Surrogate-model predictions

With ML-estimated HSE06, we obtain for an interstitial Co atom in the first coordination shell of the Ca_Al substitutional defect in wurtzite AlN a binding energy (positive if they attract) (Ca_Al(-1) + Co_i(+2) → Ca_Al–Co_i(+1)) of 1.53 eV. With surrogate HSE06, we obtain for a single Be atom replacing Si as a nearest neighbour of substitutional Zr on the Si site in beta-Si3N4 [P63/m] a binding energy (attraction positive) for Be_Si(-2) + Zr_Si(0) → Be_Si–Zr_Si(-2) of 0.35 eV.